These calculated values have been blurred a little, so none is exact

compound	symmetry	case	theory	remark	result
alpha-Al2O3	R-3c	Ga on Al's site next to Y on Al's site	approximate HSE06	-	binding energy of the complex for (Ga_Al-Y_Al)⁺ formed from Ga_Al⁰ + Y_Al⁺ (positive = bound) -0.17 eV
monoclinic ZrHfO4	Pc, no. 7	fluorine–yttrium complex (F_O–Y_Hf), compositionally ordered alloy	approximate HSE06	-	binding energy of the complex for (F_O-Y_Hf)⁺ formed from F_O⁺ + Y_Hf⁰ (positive = bound) 0.38 eV
diamond (C)	-	silicon–tin complex (Si_C–Sn_C)	approximate HSE06	Si_C–Sn_C(-2) may not be converged	binding energy of the complex for (Si_C-Sn_C)²⁻ formed from Si_C⁰ + Sn_C⁰ + 2 e⁻ (positive = bound) -2.06 eV
4H-SiC	-	sulfur–carbon complex (S_C–C_i)	approximate HSE06	-	binding energy of the complex for (S_C-C_i)⁺ formed from S_C²⁺ + C_i⁻ (positive = bound) 0.68 eV
2H-MoS2	P63/mmc, no. 194	fluorine–rhenium complex (F_S–Re_Mo)	approximate HSE06	the donor level of Re_Mo is probably too deep	binding energy of the complex for (F_S-Re_Mo)⁺ formed from F_S⁰ + Re_Mo⁺ (positive = bound) -0.11 eV
wurtzite ZnO	P63mc	vacancy of Zn next to interstitial H	approximate HSE06	-	binding energy of the complex for neutral pair from neutral constituents (positive = bound) 3.96 eV
HfO2	Pca21	Al on Hf's site next to Al on Hf's site	approximate HSE06	the host may rearrange around Al_Hf–Al_Hf(0)	binding energy of the complex for neutral pair from neutral constituents (positive = bound) 1.25 eV
wurtzite GaN	-	cadmium–silicon complex (Cd_Ga–Si_Ga)	approximate HSE06	-	binding energy of the complex for neutral pair from neutral constituents (positive = bound) 3.23 eV
rutile GeO2	P42/mnm	As on Ge's site next to interstitial H	approximate HSE06	-	binding energy of the complex for neutral pair from neutral constituents (positive = bound) 0.91 eV
wurtzite AlN	P63mc, no. 186	yttrium–nitrogen complex (Y_Al–N_i)	approximate HSE06	-	binding energy of the complex for (Y_Al-N_i)⁰ formed from Y_Al⁰ + N_i⁰ (positive = bound) 0.61 eV
bixbyite In2O3	-	tungsten–hydrogen complex (W_In–H_i)	approximate HSE06	-	binding energy of the complex for (W_In-H_i)³⁺ formed from W_In³⁺ + H_i⁺ + e⁻ (positive = bound) 0.01 eV
α-quartz SiO2	-	nitrogen–vacancy complex (N_O–V_O)	approximate HSE06	N_O–v_O(+2) has rearranged away from the named sites	binding energy of the complex for (N_O-V_O)²⁺ formed from N_O⁰ + V_O²⁺ (positive = bound) 1.37 eV
β-Ga2O3	-	zinc–vacancy complex (Zn_Ga–V_O)	approximate HSE06	-	binding energy of the complex for (Zn_Ga-V_O)⁺ formed from Zn_Ga⁻ + V_O²⁺ (positive = bound) 1.31 eV
alpha-CaF2	-	sodium–oxygen complex (Na_Ca–O_F)	approximate HSE06	the host may rearrange around O_F(+2)	binding energy of the complex for Fermi level at the host's own trapped hole's level (positive = bound) 0.79 eV
monoclinic ZrO2	P21/c, no. 14	silicon–tantalum complex (Si_Zr–Ta_Zr)	approximate HSE06	-	binding energy of the complex for neutral pair from neutral constituents (positive = bound) -0.46 eV
beta-Si3N4	-	carbon–germanium complex (C_Si–Ge_Si)	approximate HSE06	-	binding energy of the complex for EF at midgap (positive = bound) 0.26 eV
periclase (MgO)	-	fluorine–hydrogen complex (F_O–H_i)	approximate HSE06	-	binding energy of the complex for EF at the CBM (positive = bound) 2.01 eV
diamond-cubic Ge	Fd-3m, no. 227	nitrogen-vacancy complex (N_Ge–V_Ge)	approximate HSE06	-	binding energy of the complex for (N_Ge-V_Ge)⁻ formed from N_Ge⁰ + V_Ge⁻ (positive = bound) 1.84 eV
zincblende GaAs	-	arsenic–copper complex (As_Ga–Cu_Ga)	approximate HSE06	-	binding energy of the complex for (As_Ga-Cu_Ga)⁺ formed from As_Ga²⁺ + Cu_Ga⁻ (positive = bound) 0.76 eV
diamond cubic Si	Fd-3m	B on Si's site next to Sb on Si's site	approximate HSE06	-	binding energy of the complex for (B_Si-Sb_Si)⁰ formed from B_Si⁻ + Sb_Si⁺ (positive = bound) 0.88 eV
zincblende ZnS	F-43m, no. 216	silver–vacancy complex (Ag_Zn–V_Zn)	approximate HSE06	Ag_Zn–v_Zn can rearrange into a lower defect	binding energy of the complex for EF at the CBM (positive = bound) -1.12 eV
cubic Y2O3	-	fluorine–silicon complex (F_O–Si_Y)	approximate HSE06	some electrons of Si_Y(-2) may be the host's own	binding energy of the complex for EF at the CBM (positive = bound) 0.84 eV
monoclinic ZnGaInO4	P2/m, no. 10	aluminum–vacancy complex (Al_Zn–V_O), compositionally ordered alloy	approximate HSE06	-	binding energy of the complex for (Al_Zn-V_O)⁺ formed from Al_Zn⁺ + V_O⁰ (positive = bound) -0.66 eV
cubic Sc2O3	Ia-3, no. 206	magnesium–magnesium complex (Mg_Sc–Mg_Sc)	approximate HSE06	the host may rearrange around Mg_Sc–Mg_Sc(+1); the host may rearrange around Mg_Sc(+1)	binding energy of the complex for (Mg_Sc-Mg_Sc)⁺ formed from Mg_Sc⁰ + Mg_Sc⁺ (positive = bound) 1.03 eV